Estimates for ideal, clean interfaces

formula & theory & remark & work of separation [J/m²] \\
\hline
Pm-3m TmMg(110) on Im-3m Na(111) & ML-r²SCAN+rVV10 & - & 0.9 \\
Pm-3m ThRh3(100)/P-3m1 MgAl2C2(0001) & ML-r²SCAN+rVV10 & this method failed a lab check: work of separation & 3.7 \\
R-3m BaTiF6(01-12)/F-43m BeSe(100) & ML-r²SCAN+rVV10 & - & 0.8 \\
Fm-3m Pd(110)/Pnma BaBr2(100) & ML-r²SCAN+rVV10 & this method failed a lab check: work of separation & 0.8 \\